Q: What does an ML model of a dielectric-dependent hybrid + SOC give for Sr0.5Pb0.5Hf0.75Ge0.25O3/SrZr0.25Sn0.75O3, (001) orientation, at the in-plane lattice constant of KNb0.5Sb0.5O3 (remark: this method failed a lab check)?
A: The valence band offset Ev(Sr0.5Pb0.5Hf0.75Ge0.25O3) − Ev(SrZr0.25Sn0.75O3) is 1.42 eV.

Task: estimate the ML model of a dielectric-dependent hybrid + SOC result for β-(Al0.75In0.25)2O3/β-(Al0.25Ga0.75)2O3, (010) orientation, at the in-plane lattice constant of β-Al0.5In0.5GaO3 (remark: this method failed a lab check).
Answer: valence band offset Ev(β-Al1.5In0.5O3) − Ev(β-Al0.5Ga1.5O3) -0.36 eV

Task: estimate the ML model of a dielectric-dependent hybrid + SOC result for LaScO3/Ba0.5Sr0.5Hf0.25Ti0.75O3, (001) orientation, at the in-plane lattice constant of GdScO3 (remark: this method failed a lab check).
Answer: valence band offset Ev(LaScO3) − Ev(Ba0.5Sr0.5Hf0.25Ti0.75O3) -0.03 eV

Task: estimate the ML model of a dielectric-dependent hybrid + SOC result for K0.5Ag0.5TaO3/PbHfO3, (001) orientation, at the in-plane lattice constant of Ba0.5Ca0.5Hf0.5Ti0.5O3 (remark: this method failed a lab check).
Answer: valence band offset Ev(K0.5Ag0.5TaO3) − Ev(PbHfO3) -0.66 eV

Q: What does an ML model of a dielectric-dependent hybrid + SOC give for Ba0.5Pb0.5Zr0.25Hf0.75O3/YScO3, (001) orientation, at the in-plane lattice constant of LaScO3 (remark: this method failed a lab check)?
A: The valence band offset Ev(Ba0.5Pb0.5Zr0.25Hf0.75O3) − Ev(YScO3) is 0.32 eV.

Q: What does an ML model of a dielectric-dependent hybrid + SOC give for KTaO3/AgNbO3 on PrScO3(001) (remark: this method failed a lab check)?
A: The valence band offset Ev(KTaO3) − Ev(AgNbO3) is -0.80 eV.

Q: What does an ML model of a dielectric-dependent hybrid + SOC give for BaSn0.25Ti0.75O3/K0.5Ag0.5Ta0.25Nb0.75O3, (001) orientation, at the in-plane lattice constant of PbSnO3 (remark: this method failed a lab check)?
A: The valence band offset Ev(BaSn0.25Ti0.75O3) − Ev(K0.5Ag0.5Ta0.25Nb0.75O3) is -0.32 eV.

Task: estimate the ML model of a dielectric-dependent hybrid + SOC result for β-(Al0.125Ga0.875)2O3/β-Al1.25In0.25Ga0.5O3, (001) orientation, at the in-plane lattice constant of β-In0.25Ga1.75O3 (remark: this method failed a lab check).
Answer: valence band offset Ev(β-Al0.25Ga1.75O3) − Ev(β-Al1.25In0.25Ga0.5O3) 0.25 eV

Task: estimate the ML model of a dielectric-dependent hybrid + SOC result for Ca0.5Pb0.5TiO3/KTa0.5Nb0.5O3, (001) orientation, at the in-plane lattice constant of SrTiO3 (remark: this method failed a lab check).
Answer: valence band offset Ev(Ca0.5Pb0.5TiO3) − Ev(KTa0.5Nb0.5O3) 1.46 eV

Task: estimate the ML model of a dielectric-dependent hybrid + SOC result for SrHfO3/LaSc0.75In0.25O3 on PbZrO3(001) (remark: this method failed a lab check).
Answer: valence band offset Ev(SrHfO3) − Ev(LaSc0.75In0.25O3) -0.51 eV

Task: estimate the ML model of a dielectric-dependent hybrid + SOC result for LaGaO3/YGa0.25Lu0.75O3, (001) orientation, at the in-plane lattice constant of BaHf0.25Ge0.75O3 (remark: this method failed a lab check).
Answer: valence band offset Ev(LaGaO3) − Ev(YGa0.25Lu0.75O3) -0.35 eV

Task: estimate the ML model of a dielectric-dependent hybrid + SOC result for SrZr0.75Ti0.25O3/PbZrO3, (001) orientation, at the in-plane lattice constant of NaTaO3 (remark: this method failed a lab check).
Answer: valence band offset Ev(SrZr0.75Ti0.25O3) − Ev(PbZrO3) -1.19 eV

Q: What does an ML model of a dielectric-dependent hybrid + SOC give for La0.5Bi0.5ScO3/KTa0.5Sb0.5O3, (001) orientation, at the in-plane lattice constant of Ba0.5Pb0.5TiO3 (remark: this method failed a lab check)?
A: The valence band offset Ev(La0.5Bi0.5ScO3) − Ev(KTa0.5Sb0.5O3) is 1.39 eV.

Task: estimate the ML model of a dielectric-dependent hybrid + SOC result for BiScO3/AgNbO3, (001) orientation, at the in-plane lattice constant of BaTiO3 (remark: this method failed a lab check).
Answer: valence band offset Ev(BiScO3) − Ev(AgNbO3) -0.02 eV

Q: What does an ML model of a dielectric-dependent hybrid + SOC give for β-Al0.75Ga1.25O3/β-Al0.25In0.5Ga1.25O3 on β-Ga2O3(010) (remark: this method failed a lab check)?
A: The valence band offset Ev(β-Al0.75Ga1.25O3) − Ev(β-Al0.25In0.5Ga1.25O3) is -0.13 eV.

Q: What does an ML model of a dielectric-dependent hybrid + SOC give for Ba0.5Ca0.5TiO3/BiInO3 on SrTiO3(001) (remark: this method failed a lab check)?
A: The valence band offset Ev(Ba0.5Ca0.5TiO3) − Ev(BiInO3) is -0.74 eV.

Q: What does an ML model of a dielectric-dependent hybrid + SOC give for β-Al1.25In0.25Ga0.5O3/β-In0.25Ga1.75O3 on β-Al1.5In0.25Ga0.25O3(001) (remark: this method failed a lab check)?
A: The valence band offset Ev(β-Al1.25In0.25Ga0.5O3) − Ev(β-In0.25Ga1.75O3) is -0.25 eV.

Q: What does an ML model of a dielectric-dependent hybrid + SOC give for BaSn0.25Ti0.75O3/BaTiO3, (001) orientation, at the in-plane lattice constant of SrTiO3 (remark: this method failed a lab check)?
A: The valence band offset Ev(BaSn0.25Ti0.75O3) − Ev(BaTiO3) is -0.37 eV.

Task: estimate the ML model of a dielectric-dependent hybrid + SOC result for β-(Al0.625Ga0.375)2O3/β-Ga2O3, (010) orientation, at the in-plane lattice constant of β-Al0.75In0.5Ga0.75O3 (remark: this method failed a lab check).
Answer: valence band offset Ev(β-Al1.25Ga0.75O3) − Ev(β-Ga2O3) -0.08 eV

Q: What does an ML model of a dielectric-dependent hybrid + SOC give for β-(Al0.25Ga0.75)2O3/β-(Al0.625Ga0.375)2O3, (001) orientation, at the in-plane lattice constant of β-AlGaO3 (remark: this method failed a lab check)?
A: The valence band offset Ev(β-Al0.5Ga1.5O3) − Ev(β-Al1.25Ga0.75O3) is 0.20 eV.

Q: What does an ML model of a dielectric-dependent hybrid + SOC give for SrSn0.75Ge0.25O3/NaTaO3, (001) orientation, at the in-plane lattice constant of SrTiO3 (remark: this method failed a lab check)?
A: The valence band offset Ev(SrSn0.75Ge0.25O3) − Ev(NaTaO3) is -0.11 eV.

Q: What does an ML model of a dielectric-dependent hybrid + SOC give for Ba0.5Ca0.5Sn0.5Ti0.5O3/AgTaO3 on LaAl0.75Sc0.25O3(001) (remark: this method failed a lab check)?
A: The valence band offset Ev(Ba0.5Ca0.5Sn0.5Ti0.5O3) − Ev(AgTaO3) is -1.15 eV.

Q: What does an ML model of a dielectric-dependent hybrid + SOC give for Sr0.5Pb0.5Sn0.75Ti0.25O3/SrSnO3 on LaAl0.75Ga0.25O3(001) (remark: this method failed a lab check)?
A: The valence band offset Ev(Sr0.5Pb0.5Sn0.75Ti0.25O3) − Ev(SrSnO3) is 1.55 eV.

Task: estimate the ML model of a dielectric-dependent hybrid + SOC result for SrHfO3/AgNbO3, (001) orientation, at the in-plane lattice constant of La0.5Bi0.5Al0.25In0.75O3 (remark: this method failed a lab check).
Answer: valence band offset Ev(SrHfO3) − Ev(AgNbO3) -1.24 eV

Task: estimate the ML model of a dielectric-dependent hybrid + SOC result for KTa0.75Nb0.25O3/LaGa0.5Sc0.5O3 on GdScO3(001) (remark: this method failed a lab check).
Answer: valence band offset Ev(KTa0.75Nb0.25O3) − Ev(LaGa0.5Sc0.5O3) -0.03 eV

Q: What does an ML model of a dielectric-dependent hybrid + SOC give for La0.5Y0.5Ga0.5Lu0.5O3/BaTiO3, (001) orientation, at the in-plane lattice constant of PrScO3 (remark: this method failed a lab check)?
A: The valence band offset Ev(La0.5Y0.5Ga0.5Lu0.5O3) − Ev(BaTiO3) is -0.11 eV.

Task: estimate the ML model of a dielectric-dependent hybrid + SOC result for PbHf0.25Ti0.75O3/BaTiO3, (001) orientation, at the in-plane lattice constant of SrTiO3 (remark: this method failed a lab check).
Answer: valence band offset Ev(PbHf0.25Ti0.75O3) − Ev(BaTiO3) 0.80 eV

Q: What does an ML model of a dielectric-dependent hybrid + SOC give for K0.5Na0.5NbO3/Ba0.5Sr0.5TiO3, (001) orientation, at the in-plane lattice constant of NdScO3 (remark: this method failed a lab check)?
A: The valence band offset Ev(K0.5Na0.5NbO3) − Ev(Ba0.5Sr0.5TiO3) is -0.14 eV.

Q: What does an ML model of a dielectric-dependent hybrid + SOC give for β-(Al0.125Ga0.875)2O3/β-Al1.25In0.25Ga0.5O3, (−201) orientation, at the in-plane lattice constant of β-Al1.25In0.5Ga0.25O3 (remark: this method failed a lab check)?
A: The valence band offset Ev(β-Al0.25Ga1.75O3) − Ev(β-Al1.25In0.25Ga0.5O3) is 0.13 eV.

Task: estimate the ML model of a dielectric-dependent hybrid + SOC result for BiAl0.75Sc0.25O3/LaAlO3, (001) orientation, at the in-plane lattice constant of SrTiO3 (remark: this method failed a lab check).
Answer: valence band offset Ev(BiAl0.75Sc0.25O3) − Ev(LaAlO3) 0.83 eV

Task: estimate the ML model of a dielectric-dependent hybrid + SOC result for LaAlO3/AgTaO3, (001) orientation, at the in-plane lattice constant of CaZr0.75Ti0.25O3 (remark: this method failed a lab check).
Answer: valence band offset Ev(LaAlO3) − Ev(AgTaO3) -0.60 eV

Q: What does an ML model of a dielectric-dependent hybrid + SOC give for KNbO3/KTa0.25Nb0.75O3, (001) orientation, at the in-plane lattice constant of YScO3 (remark: this method failed a lab check)?
A: The valence band offset Ev(KNbO3) − Ev(KTa0.25Nb0.75O3) is 0.06 eV.